Neural-network predictions for materials that may not exist (not first-principles results):

Calculations on Nb3Ga on Si(001) with ML-r2SCAN with HSE06 band edges (remark: this method failed a lab check) yield a barrier height Φ_Bn of 0.31 eV. With ML-DFT (r2SCAN), we obtain for Cu₄Cr₂Hf₃Se₈S₃ (space group P1̄) an incompressibility of 62 GPa. Calculations on La5TaAg5Pt (space group P3m1) with ML-DFT (r2SCAN) yield a Drude plasma frequency of 2.36 eV. Calculations on the (10-11) surface of HfMn6Ga2Sn4 (space group P6/mmm) with ML-DFT (r2SCAN) yield a surface energy per unit area of 1.09 J m⁻². With ML-DFT (r2SCAN), we obtain for LaCu2GeAu2 (space group Cmcm) a Drude plasma frequency of 3.91 eV. With ML-r2SCAN+rVV10 with HSE06 band edges, we obtain for Ru(0001) on a SrF₂(111) (fluorite type) substrate a barrier height Φ_Bn of 3.51 eV. With ML-DFT (r2SCAN), we obtain for a (1̄12)-oriented surface of lanthanum chromium oxide (La₂CrO₆) (space group P1̄) a valence band maximum below the vacuum level of 6.57 eV. With ML-HSE06 with spin–orbit coupling, we obtain for GaAs0.3125Sb0.6875/In0.125Al0.875As0.375Sb0.625 on GaSb(001) (remark: this method failed a lab check) a band offset CBM(second layer) − CBM(first layer) of 0.64 eV. With ML-r2SCAN+rVV10, we obtain for strontium gold tin selenide (SrAu₂SnSe₄) (space group C222₁) an incompressibility of 32.9 GPa. With ML-hybrid DFT (HSE06), we obtain for nickel vanadium oxide (Ni₂V₂O₇) (space group P2₁/c) a predicted band-gap energy of 3.89 eV. With ML-r2SCAN+rVV10 with HSE06 band edges, we obtain for WN(101̄0) on a B₆P(101̄1) substrate (remark: this method failed a lab check) a barrier height Φ_Bn of 1.31 eV. Calculations on S vacancy (V_S) diffusion in Sb₂Te₂S (space group R3̄m) (ion charge: -2, path: the easiest) with ML-r2SCAN+rVV10 on a learned potential's paths yield a migration barrier of 1.14 eV. Calculations on ZrNa₂TeO₆ (space group R3) with ML-hybrid DFT (HSE06) yield a predicted band-gap energy of 4.74 eV. Calculations on a (011̄2)-oriented surface of tungsten carbide (W₃C₂) (space group R3̄c) with ML-DFT (r2SCAN) yield a workfunction of 4.36 eV. With ML-DFT (r2SCAN), we obtain for BaSrGa2Co2 (space group P-3m1) an incompressibility of 44.8 GPa. Calculations on amorphous germanium-silicon-tellurium (22 at.% Ge, 13 at.% Si and 65 at.% Te) with ML-hybrid DFT (HSE06) (remark: a learned potential made the glass) yield a predicted energy gap excluding band tails of 1.37 eV.